1. amorphous Au–C (67 at.% Au and 33 at.% C, 2.448 g/cm3): ML-r2SCAN meta-GGA (remark: a learned potential made the glass) total dielectric constant (electronic + ionic) 17.9
2. amorphous Zn39Al31Se30 oxide: ML-r2SCAN+rVV10 (remark: a learned potential made the glass) formation energy -2.00 eV per atom
3. Sb2As2OSe2S3 (P21): ML-r2SCAN meta-GGA CBM effective mass 0.77 m0
4. monolayer α-In2Se3 (octahedral In down) on Pb(100): ML-r2SCAN+rVV10 with HSE06 band edges (remark: this method failed a lab check) n-type SBH -0.48 eV
5. InGeSiAs (Pmn21): ML-r2SCAN meta-GGA high-frequency dielectric constant ε∞ (r2SCAN) 13.2
6. Mn2Cu (I4/mmm): ML-r2SCAN meta-GGA predicted band-gap energy 0.00 eV
7. β-Al0.5In0.25Ga1.25O3/β-Al1.5In0.25Ga0.25O3 on β-Al1.25Ga0.75O3(001): an ML model of a dielectric-dependent hybrid with spin–orbit coupling (remark: this method failed a lab check) hole barrier from the first layer into the second layer 0.37 eV
8. tetragonal La₂ScRh₂ intermetallic (P4/mbm, #127): ML-r2SCAN meta-GGA ωp 2.91 eV
9. amorphous Hf₀.₄₉Si₀.₃₄Ge₀.₁₅P₀.₀₂Ox: ML-r2SCAN+rVV10 (remark: a learned potential made the glass) mass per unit volume 5.80 g cm⁻³
10. tetragonal Al₂Se₂Te (I4₁md, #109): ML-HSE06 hybrid DFT high-frequency dielectric constant ε∞ 5.29
11. tetragonal NdY₄HoSc₂ intermetallic (I4/mmm, #139): ML-r2SCAN meta-GGA modulus of rigidity (G) 24.1 GPa
12. cubic silver gold sulfide (Ag₃AuS₂) (I4₁32, #214), neutral point defect V_{Ag}, silver-rich environment: ML-r2SCAN+rVV10 formation energy 0.59 eV
13. a-CaO/4H-SiC stack: ML-r2SCAN with hybrid band edges (remark: a learned potential made the glass; this method failed a lab check) ΔEc (insulator minus the semiconductor) -0.60 eV
14. Ba2GeSe4 (Ama2), Se vacancy: ML-HSE06 hybrid DFT (remark: further charges may be stable) (+1/0) thermodynamic transition level above the valence band edge 0.94 eV
15. orthorhombic TlGeFeTaO₆ (Aem2, #39), (100) face: ML-r2SCAN meta-GGA ionization potential (IP) 4.04 eV
16. tetragonal IrPtCu₂Nd₄ intermetallic (I4/mmm, #139), (001) face: ML-r2SCAN meta-GGA work function Φ 3.54 eV
17. cubic BP (F-43m, #216), point defect Ge_{P}: ML-r2SCAN with HSE06 band edges (remark: further charges may be stable) (0/-1) thermodynamic transition level above the valence band edge 0.30 eV
18. monoclinic gallium lead oxide (Ga₂Pb₂O₇) (C2/c, #15): ML-HSE06 hybrid DFT predicted band-gap energy 1.49 eV
19. tetragonal lead hafnium oxide (Pb₂HfO₆) (P4₂/mnm, #136): ML-r2SCAN meta-GGA predicted band-gap energy 1.03 eV
20. orthorhombic TiTa₅W₆ intermetallic (Immm, #71): ML-r2SCAN+rVV10 K0 252 GPa
21. In0.5625Ga0.4375As0.1875P0.75Sb0.0625/InAs on InAs(001): ML-HSE06 with spin–orbit coupling (remark: this method failed a lab check) hole barrier from the first layer into the second layer 0.08 eV
22. MgTi2Ir2 (P4/mbm): ML-r2SCAN meta-GGA modulus of rigidity (G) 54 GPa
23. orthorhombic rubidium copper indium arsenide (Rb₂CuInAs₂) (Ccce, #68): ML-r2SCAN+rVV10 formation enthalpy -0.47 eV per atom
24. AuCl (P42/ncm): ML-HSE06 hybrid DFT predicted band-gap energy 2.78 eV
25. CaO(100) covered by Re(0001): ML-r2SCAN+rVV10 with HSE06 band edges (remark: this method failed a lab check) n-type SBH 2.02 eV
26. monoclinic sodium lanthanum bismuth telluride (Na₅LaBi₄Te₁₀) (C2/m, #12): ML-r2SCAN+rVV10 K0 32.1 GPa
27. InP/CdSe₀.₄₃₇₅S₀.₅₆₂₅ on a (001) AlSb substrate: ML-HSE06 with spin–orbit coupling (remark: this method failed a lab check) electron barrier from the first layer into the second layer -0.06 eV
28. cubic thallium aluminum arsenide (TlAl₃As₄) (P-43m, #215), point defect As_{Tl}: ML-HSE06 hybrid DFT (remark: further charges may be stable) (0/-1) thermodynamic transition level above the valence band edge 1.75 eV
29. orthorhombic GaAu₂ intermetallic (Immm, #71), (110) face: ML-r2SCAN meta-GGA r²SCAN ΔE_ads(Cl) -0.76 eV
30. trigonal Zr₃TiZn₈ intermetallic (P3m1, #156), (0001) face: ML-r2SCAN meta-GGA work function Φ 3.93 eV
31. tetragonal Ba₃GeO₅ (I4/mcm, #140), (101) face: ML-r2SCAN meta-GGA ionization potential (IP) 4.23 eV
32. tetragonal Ga₂RhAsTe₂ (I-4m2, #119), point defect Sb_{Te}: ML-DD-RSH-CAM (remark: further charges may be stable) (0/-1) thermodynamic transition level above the valence band edge 0.05 eV